Estimated by a model fitted to DFT

ML-estimated r2SCAN+rVV10 run on orthorhombic CaTi2O4(001)/cubic Mo(100) stack finished: interfacial work of separation = 2.72 J/m²
ML-estimated r2SCAN+rVV10 run on interface between Pd(111) and Zr-terminated Zr2SnC(0001) (remark: this method has passed no lab check, and failed one on pairs that react) finished: interfacial work of separation = 5.25 J/m²
ML-estimated r2SCAN+rVV10 run on P42/mnm IrO2(100) on Fm-3m ZrN(100) finished: interfacial work of separation = 3.86 J/m²
ML-estimated r2SCAN+rVV10 run on hexagonal Ti(0001)/monoclinic Co2Al9(001) stack finished: interfacial work of separation = 4.29 J/m²